A fitted model's guesses for possibly hypothetical materials.

[ML-DFT (r2SCAN)] intermetallic Y4ZrIn5 [P4/mmm]: absorptive part of the interband relative permittivity at 3 eV = 14.3
[ML-DFT (r2SCAN)] Ta3Fe5Cu2Ni4Pt [P3m1]: absorptive part of the interband relative permittivity at 3 eV = 20.0